Estimates, from a fitted model

Columns: ML-estimated melting point [K]; ML-estimated thermal conductivity λ [W/(cm K)]
HSe | 306 0.022
Ce0.84Nd0.16O1.85 | 2663 0.067
SiBi | 792 0.11
Cu31Si12 | 1148 0.67
CsTl | 712 0.0070
Ag3InS3 | 992 0.0034
Dy2FeC4 | 1930 0.060
Dy2SnSe5 | 1564 0.010
ZrMg | 1316 0.26
Mg2Sc12SiC9 | 2189 0.073
LaMgAg | 1000 0.11
GdMg5 | 1019 0.19
Si7Pt4 | 1374 0.25
Mn3Se4O12 | 963 0.021
La2Nb3Ge5 | 1909 0.043
VTe3 | 1049 0.054
ErCuSn | 1598 0.09
Bi2Zn3 | 727 0.018
SiPb0.7Co0.3O3 | 1365 0.017
Tl4BiS3 | 766 0.0055
Cl8EuGa2 | 590 0.008
Al2SiF2 | 977 0.046
Ga2Cu7 | 1090 1.1
ordered Tl2Te0.5Se2.5 | 656 0.0036
Sn4TeI6 (Imm2) | 665 0.0045
AgInP2O6 | 1217 0.024
YP2 | 1713 0.035
Cs3Lu2I9 | 1060 0.0046
Zr8Ce26In9 | 1181 0.016
Yb57Re13 | 1147 0.015
Li8TiO6 | 1392 0.040
ZrI5 | 677 0.0065